Learned estimates of DFT results (not first-principles results)

When V5Si3 on CdSe(10-10) is calculated with ML-r²SCAN with HSE06 band edges (remark: this method failed a lab check), the hole barrier is 1.56 eV.
When Ba6Mg7N2F20 (space group P-1, No. 2) is calculated with ML-DFT-r2SCAN, the electron density of states mass is 0.56 m_e.